Provenance: each value below was estimated by a machine-learned model emulating the named method, and none was calculated or measured. Some random noise has been added.

Density functional theory with ML-estimated HSE06 puts the stepwise interstitial binding energy for the vacancy-centred Si4V cluster in diamond-cubic germanium (Fd-3m) with a single Ru interstitial attached (remark: all defects neutral) at about 5.3 eV.
The ML-estimated r²SCAN functional places the segregation energy (dopant energy at the best interface site minus that inside the semiconductor) for a single Au interstitial at an interface site in the Li/SiGe(110) stack (remark: an idealized interface) at about -2.69 eV.
The ML-estimated HSE06 value of the Eb for neutral pair from neutral constituents (positive = bound) for the silver-arsenic pair (Ag_i–As_Sb) in GaSb-I is 0.0 eV.
The ML-estimated r2SCAN+rVV10 data give the relaxed work of separation for La(111) deposited over Si at a dose of 1.3e15 cm^-2 on TaC(110) (remark: this method has passed no lab check, and failed one on pairs that react) as about 3.17 J/m².
We consider a Cr_Si-S_Si pair in diamond cubic silicon, for which the ML-estimated HSE06 pairing energy for neutral pair from neutral constituents (> 0 is attractive) is about 2.2 eV.
We consider an overlayer of NiAl(110) on WSi-terminated W₅Si₃(110) with Cl at 7.5 atoms per nm² at the buried interface (remark: this method has passed no lab check, and failed one on pairs that react), for which the ML-estimated r2SCAN+rVV10 interfacial work of separation (both surfaces relaxed, impurity retained by the one that binds it more strongly) is 0.6 J/m².
Method: ML-estimated r²SCAN; property: work of separation after relaxation; structure: Pb(111) bonded to MgO(110) with C impurities at 2.7e14 cm⁻² in between (remark: not checked against measurements); value: about 0.7 J/m².
[ML-estimated r2SCAN+rVV10] The relaxed separation work for Mo(110)/AlPO₄(101̄2) with 12.6 atoms of B per square nanometre between film and substrate (remark: this method failed a lab check: a work of adhesion's change between two substrates) is 0.8 J/m².
Our ML-estimated r²SCAN estimate of the work of separation for the Al(111)/MgF₂(110) junction incorporating 3.8 atoms of O per square nanometre (remark: not checked against measurements) is 0.56 J/m².
Note that the ML-estimated HSE06 E_bind (energy released on pairing) for neutral pair from neutral constituents for Auᵢ–Ca_Si in elemental silicon-I is 2.8 eV.
